Approximate values from a learned model for possibly hypothetical materials (not calculations).

a-SiSrAlOx (Si:Sr:Al = 81:13:6) | ML-r²SCAN+rVV10 (remark: a learned potential made the glass) | E-modulus: 65 GPa
rhodium, single chromium impurity atom | ML-r²SCAN | dissolution energy from the elemental solute: -0.6 eV
a-YCaMgOx (Y:Ca:Mg = 59:27:14) | ML-r²SCAN with HSE06's shift (remark: a learned potential made the glass; this method failed a lab check) | predicted Tauc gap: 4.9 eV
Mg3Se2S (Cc, No. 9), aluminum-for-magnesium substitution (AlMg) | ML-r²SCAN+rVV10 with HSE06 band edges (remark: further charges may be stable) | (+/0) donor level above the valence band: 3.6 eV
In0.25Al0.4375Ga0.3125As/InAlSb (18.75% In) (substrate: InP(001)) | ML-HSE06 with spin–orbit coupling (remark: this method failed a lab check) | ΔEc (In0.1875Al0.8125Sb relative to In0.25Al0.4375Ga0.3125As): 0.3 eV
Mg4Ru3Ag (R-3m, No. 166) | ML-r²SCAN | intraband plasma frequency: 4.5 eV
CoMoSbO6 (P42nm, No. 102), 300 K | ML-r²SCAN+U | isotope-pure lattice thermal conductivity (LTC): 14 W m-1 K-1
NiAl on a Si(110) substrate, with interfacial Li | ML-r²SCAN | interfacial energy per unit area (γ_int): 0.9 J m-2
amorphous Al50Ta37Hf13 oxide | ML-r²SCAN with HSE06's shift (remark: a learned potential made the glass; this method failed a lab check) | predicted Tauc gap: 4.9 eV
LiCr3O4(OH)2 (R3m, No. 160) | ML-r²SCAN | ion-clamped dielectric constant: 5.4
CaCu3Zn2 (Cmmm) | ML-HSE | predicted E_gap: 0.0 eV
a-AsS (atomic ratio As:S = 25:75) | ML-HSE (remark: a learned potential made the glass) | predicted bandgap energy with band tails omitted: 2.8 eV